# Predictions of a model fitted to DFT for real and hypothetical materials

amorphous B39S29Al24Hf8 oxide
functional: ML-r2SCAN with HSE06's shift
remark: a learned potential made the glass; this method failed a lab check
predicted Tauc gap: 6.66 eV

cubic W$_{4}$SnO$_{12}$ in #229
functional: ML-r2SCAN meta-GGA
phonon-limited resistivity at 300 K: 12.3 μΩ cm

Al$_{0.8125}$Ga$_{0.1875}$As$_{0.875}$Sb$_{0.125}$–Ge$_{0.03125}$Si$_{0.96875}$ heterointerface (substrate: Ge(110))
functional: ML-HSE06 with spin–orbit coupling
remark: this method failed a lab check
hole barrier from the first layer into the second: -0.13 eV

tetragonal BiPtScS$_{6}$ in #102
functional: ML-r2SCAN meta-GGA
mean electron effective mass: 0.54 m_e